These calculated values have been blurred a little, so none is exact.

Based on approximate r²SCAN+rVV10 with HSE06 band edges, the electron barrier for Ir(111) on Ti-ended PbTiO3(100) (tetragonal perovskite structure) is estimated at 1.06 eV.
Q: What is the approximate r²SCAN+rVV10 with HSE06 band edges electron barrier for the BaO-terminated BaZrO3 (001) (cubic perovskite type)/CuZn (110) interface? A: 1.91 eV.
The table lists the approximate r²SCAN+rVV10 with HSE06 band edges electron barrier for P42/mnm IrO2 (100) deposited on Cmcm La3TaO7 (001) (remark: this method failed a lab check: a barrier's change between two metals on one substrate) as 3.43 eV.
Density functional theory with approximate r²SCAN with HSE06 band edges puts the electron barrier for Nb3Rh/In2AsP (110) (remark: this method failed its lab check) at about 0.10 eV.
Method: approximate r²SCAN+rVV10 with HSE06 band edges; property: electron barrier; structure: Cmmm Nb5B6(010) on Fm-3m CaF2(111) (remark: this method failed a lab check: a barrier's change between two metals on one substrate); value: 1.8 eV.
Modelling a-Sc0.8Sm0.2O0.91N0.39/4H-SiC (remark: a learned potential made the glass; this method failed a lab check: barrier for electrons; 4f levels left out) with approximate r²SCAN with hybrid band edges, one finds that the electron barrier is 0.46 eV.
The table lists the approximate r²SCAN+rVV10 with HSE06 band edges electron barrier for I41/amd Sn (100) deposited on Pnma CaSc2O4 (100) (remark: this method failed a lab check: a barrier's change between two metals on one substrate) as 2.46 eV.
Applied to TiGe2/Ge (001), approximate r²SCAN with HSE06 band edges gives the electron barrier as 0.5 eV.
[approximate r²SCAN with HSE06 band edges] The electron barrier for Ti3Ga/Si (110) (remark: this method failed its lab check) is about -0.10 eV.
In the approximate r²SCAN with HSE06 band edges description of Ni2B/F-terminated diamond (111) (remark: this method failed its lab check), the electron barrier is about 1.0 eV.
For a system consisting of a-Ga0.8Si0.2O1.6/GaN (remark: a learned potential made the glass; this method failed a lab check: barrier for electrons), the approximate r²SCAN with hybrid band edges electron barrier is 1.0 eV.
What does approximate r²SCAN+rVV10 with HSE06 band edges give for the electron barrier of the ZnF2 (100) (rutile type)/Ti (0001) interface (remark: the interface didn't stay intact)? about 1.28 eV.
Based on approximate r²SCAN with HSE06 band edges, the electron barrier for Ru2Si/Si (111), with Sn segregated at the interface (remark: this method failed its lab check) is estimated at 0.35 eV.
The approximate r²SCAN with HSE06 band edges number for the electron barrier of ZrC/GaP (001) (remark: this method failed a lab check: a barrier's change between two contacts on one III–V crystal; this method failed a lab check: a barrier's change between two nitrides or other such compounds on Si or Ge) is about 1.28 eV.
